ScIrS3 (space group P2_1/c), substitutional zirconium on the scandium site (Zr_Sc), under the most favorable growth conditions for the defect; ML-r2SCAN with HSE06 band edges (remark: further charges may be stable); formation energy with Fermi level in mid gap 0.6 eV
amorphous 56B2O3–26Al2O3–18Lu2O3 (mol%); ML-r2SCAN (remark: a learned potential made the glass); static dielectric constant 6.8
amorphous Sb27Ge9Se64; an ML model of a learned potential; density 4.8 g/cm³
PrNiGa (space group Immm); ML-r2SCAN; bulk modulus 82 GPa